hexagonal Hg3SrTa2O9 (P63/mmc)
functional: ML-DFT (r2SCAN)
electron mass (along c): 0.50 m_e

monoclinic Li3PaSe3S (P2/c)
functional: ML-DFT (r2SCAN)
electron mass (along c): 11.6 m_e

monoclinic TeAs12Se3O30 (C2/c)
functional: ML-DFT (r2SCAN)
electron mass (along c): 2.52 m_e

FrCsHfO3 (Cmcm)
functional: ML-DFT (r2SCAN)
electron mass (along c): 0.38 m_e

trigonal AgPI6 (P-31c)
functional: ML-DFT (r2SCAN)
electron mass (along c): 0.81 m_e

monoclinic Cs3NpSe4 (Cc)
functional: ML-DFT (r2SCAN)
electron mass (along c): 4.8 m_e

monoclinic C7H7FCoNb2O4 (C2/c)
functional: ML-r2SCAN+rVV10
electron mass (along c): 5.8 m_e

triclinic BaRaIn2Cu2Bi2O12 (P-1)
functional: ML-DFT (r2SCAN)
electron mass (along c): 0.54 m_e

rhombohedral K2LiAlF6 (R-3m)
functional: ML-DFT (r2SCAN)
electron mass (along c): 0.59 m_e

monoclinic Ga15CrSi16O48 (Cm)
functional: ML-DFT (r2SCAN)
electron mass (along c): 2.9 m_e

La3NSe3 (Pnma)
functional: ML-DFT (r2SCAN)
electron mass (along c): 0.91 m_e

RbCdPO4 (P21/m)
functional: ML-DFT (r2SCAN)
electron mass (along c): 0.50 m_e